Estimated by a model fitted to DFT

When Cmcm Pd3S(111) on R-3m PtCoO2(01-12) is calculated with ML-predicted r2SCAN+rVV10, the W_sep is 2 J/m2. We ran ML-predicted r2SCAN+rVV10 on fluorite-type PtIn₂(111) deposited on monoclinic PbTi₃O₇(101) (remark: this method failed a lab check: work of separation) and found that its W_sep is 0.64 J/m2. When orthorhombic CaAg(111) deposited on cubic ZrO₂(110) is calculated with ML-predicted r2SCAN+rVV10 (remark: this method failed a lab check: work of separation), the W_sep is 1.91 J/m2. We ran ML-predicted r2SCAN+rVV10 on TaN(101̄0) (P6̄2m) deposited on AlB2-type YSi₂(112̄0) and found that its W_sep is 2.82 J/m2. We ran ML-predicted r2SCAN+rVV10 on α2-Ti₃Al(101̄0) deposited on fcc Rh(100) and found that its W_sep is 5.89 J/m2. We ran ML-predicted r2SCAN+rVV10 on cubic SrS(100) deposited on cubic GeTe(110) and found that its W_sep is 0.39 J/m2. When anti-ThCr2Si2-type La₂BiO₂(101) deposited on α-ThSiO₄(100) is calculated with ML-predicted r2SCAN+rVV10 (remark: this method failed a lab check: work of separation), the W_sep is 1.09 J/m2. We ran ML-predicted r2SCAN+rVV10 on monoclinic NbTe₂(201̄) deposited on bcc Nb(110) and found that its W_sep is 1.98 J/m2.